Machine-learning estimates, not calculations

{"formula": "fluorite-type CaF2", "case": "scandium–vacancy pair moving on the calcium sublattice, q = -1", "xc": "estimated DFT-r2SCAN", "migration barrier [eV]": 2.55}